Estimates, from a fitted model

Table. ML-estimated melting temperature T_m [K].
Br5LaRb2 910
Ce2Pd3Si5 1600
Gd2I4O 1100
LiDyH4 (Pnma) 1100
LaCo3P4 1700
CCsNTe 540
F3FeTl 1100
BPrSe3 1300
Mn26In9Ni8 1300
Ge2Si 1200
BrCr 1100
TlB2F7 410
ClSY 1500
Sm4S3 2000
BrCl3 200
Au3Mn 1300